1. amorphous Zn-W-Ge-O (cation ratio Zn:W:Ge = 64:29:7): ML-r²SCAN+rVV10 (remark: a learned potential made the glass) Young's modulus 61 GPa
2. zirconium-tin-silicon glass (41 at.% Zr, 32 at.% Sn and 27 at.% Si): ML-r²SCAN+rVV10 (remark: a learned potential made the glass) Young's modulus 95 GPa
3. amorphous As19Se75Sr6: ML-r²SCAN+rVV10 (remark: a learned potential made the glass) Young's modulus 15 GPa
4. amorphous Si-Zn-P-La-O (cation ratio Si:Zn:P:La = 37:29:27:7): ML-r²SCAN+rVV10 (remark: a learned potential made the glass) Young's modulus 60 GPa
5. amorphous arsenic-tellurium-selenium (27 at.% As, 18 at.% Te and 55 at.% Se): ML-r²SCAN+rVV10 (remark: a learned potential made the glass) Young's modulus 15 GPa
6. amorphous indium-antimony-selenium (16 at.% In, 21 at.% Sb and 63 at.% Se): ML-r²SCAN+rVV10 (remark: a learned potential made the glass) Young's modulus 24 GPa
7. amorphous Ta-Hf-W-O (cation ratio Ta:Hf:W = 67:25:8): ML-r²SCAN+rVV10 (remark: a learned potential made the glass) Young's modulus 92 GPa
8. amorphous Nb-Si-Zr-O (cation ratio Nb:Si:Zr = 75:17:8): ML-r²SCAN+rVV10 (remark: a learned potential made the glass) Young's modulus 66 GPa
9. tungsten-copper-boron glass (69 at.% W, 22 at.% Cu and 9 at.% B): ML-r²SCAN (remark: a learned potential made the glass; the modulus is about 15% above a fully relaxed glass's) Young's modulus 205 GPa
10. amorphous Ti87Fe13 oxynitride with 75% N: ML-r²SCAN+rVV10 (remark: a learned potential made the glass) Young's modulus 164 GPa
11. amorphous Ga69Si17S14 oxide: ML-r²SCAN+rVV10 (remark: a learned potential made the glass) Young's modulus 78 GPa
12. amorphous Sn50Zn20Si21Ga9 oxide: ML-r²SCAN+rVV10 (remark: a learned potential made the glass) Young's modulus 105 GPa